Estimates for ideal, clean interfaces

1. cubic TiNiSn(100) grown on orthorhombic MoO3(100): ML-r²SCAN+rVV10 work of separation (WoS) 1.75 J/m²
2. cubic Ag(111) grown on tetragonal CuGaSe2(103): ML-r²SCAN+rVV10 (remark: this method failed a lab check: work of separation) work of separation (WoS) 1.08 J/m²
3. Cmcm Hf3AlN(001) on Fm-3m Co(111): ML-r²SCAN+rVV10 work of separation (WoS) 3.87 J/m²
4. orthorhombic YGe(001) grown on cubic Al(110): ML-r²SCAN+rVV10 work of separation (WoS) 1.9 J/m²
5. tetragonal IrO2(101) grown on cubic Pd(110): ML-r²SCAN+rVV10 work of separation (WoS) 2.32 J/m²
6. orthorhombic InS(100) grown on cubic Li3Sb(110): ML-r²SCAN+rVV10 work of separation (WoS) 0.84 J/m²
7. cubic CoSi2(110) grown on hexagonal YCu5(10-10): ML-r²SCAN+rVV10 work of separation (WoS) 3.22 J/m²
8. cubic SmRh(110) grown on cubic ZrN(100): ML-r²SCAN+rVV10 work of separation (WoS) 2.26 J/m²
9. rhombohedral GaGeTe(0001) grown on cubic BaTe(100): ML-r²SCAN+rVV10 work of separation (WoS) 0.28 J/m²
10. monoclinic Bi2O3(010) grown on orthorhombic CdP2(100): ML-r²SCAN+rVV10 work of separation (WoS) 0.55 J/m²
11. cubic BaMoO3(100) grown on cubic Mg3NF3(100): ML-r²SCAN+rVV10 (remark: this method failed a lab check: work of separation) work of separation (WoS) 3.19 J/m²
12. Pd(111) bonded to LaB6(111) (calcium hexaboride structure): ML-r²SCAN+rVV10 (remark: this method has passed no lab check, and failed one on pairs that react) interfacial cleavage energy 2.96 J/m²
13. cubic TiC(100) grown on cubic Al(110): ML-r²SCAN+rVV10 work of separation (WoS) 2.18 J/m²
14. I41/amd YSi2(001) on F-43m GaN(110): ML-r²SCAN+rVV10 (remark: this method failed a lab check: work of separation) work of separation (WoS) 1.72 J/m²
15. rhombohedral KYS2(10-14) grown on tetragonal Cs2HgO2(110): ML-r²SCAN+rVV10 work of separation (WoS) 0.65 J/m²
16. hexagonal ZnO(0001)A grown on rhombohedral NaScO2(0001): ML-r²SCAN+rVV10 work of separation (WoS) 1.58 J/m²
17. hexagonal NbN(10-12) grown on tetragonal Ta2B(101): ML-r²SCAN+rVV10 work of separation (WoS) 5.03 J/m²
18. trigonal PtSe2(0001) grown on tetragonal Nb5Te4(110): ML-r²SCAN+rVV10 work of separation (WoS) 0.43 J/m²
19. cubic YPd3(110) grown on tetragonal Ta2Ni(110): ML-r²SCAN+rVV10 work of separation (WoS) 4.72 J/m²
20. rhombohedral RbSmO2(10-14) grown on orthorhombic Sc2S3(001): ML-r²SCAN+rVV10 work of separation (WoS) 0.89 J/m²
21. tetragonal Cr5B3(101) grown on cubic LiBr(110): ML-r²SCAN+rVV10 (remark: this method failed a lab check: work of separation) work of separation (WoS) 0.8 J/m²
22. TiSi2(010) (Cmcm) grown on trigonal TiSe2(0001): ML-r²SCAN+rVV10 work of separation (WoS) 1.53 J/m²
23. monoclinic LaVO4(010) grown on rhombohedral MgAl2Se4(0001): ML-r²SCAN+rVV10 work of separation (WoS) 0.23 J/m²
24. tetragonal Zr5Te4(100) grown on W(110) (Im-3m): ML-r²SCAN+rVV10 work of separation (WoS) 1.99 J/m²
25. orthorhombic Pd7Se4(010) grown on cubic TiPtGe(110): ML-r²SCAN+rVV10 (remark: this method failed a lab check: work of separation) work of separation (WoS) 2.81 J/m²
26. hexagonal Ta2AlC(0001) grown on monoclinic AlNbO4(001): ML-r²SCAN+rVV10 (remark: this method failed a lab check: work of separation) work of separation (WoS) 2.28 J/m²
27. cubic Pb(110) grown on hexagonal PtSn(10-10): ML-r²SCAN+rVV10 work of separation (WoS) 1.48 J/m²
28. cubic NdCd(100) grown on trigonal Ta2N(0001): ML-r²SCAN+rVV10 work of separation (WoS) 3.55 J/m²
29. monoclinic PbTi3O7(001) grown on cubic Cs2TeCl6(111): ML-r²SCAN+rVV10 work of separation (WoS) 0.46 J/m²
30. P-3m1 HfS2(0001) on P63/mmc K3Bi(0001): ML-r²SCAN+rVV10 work of separation (WoS) 0.64 J/m²
31. Im-3m W(111) on Pm-3m LaCd(100): ML-r²SCAN+rVV10 work of separation (WoS) 3.35 J/m²
32. Im-3m W(110) on P-1 CaGe2O5(100): ML-r²SCAN+rVV10 (remark: this method failed a lab check: work of separation) work of separation (WoS) 2.15 J/m²